Machine-learning estimates.

Within ML-HSE06+SOC, the Al0.4375In0.5625As/In0.25Al0.1875Ga0.5625As0.875Sb0.125 heterojunction on a (001) InAs substrate (remark: this method failed a lab check) is found to have a band offset VBM(In0.5625Al0.4375As) − VBM(In0.25Al0.1875Ga0.5625As0.875Sb0.125) of -0.34 eV.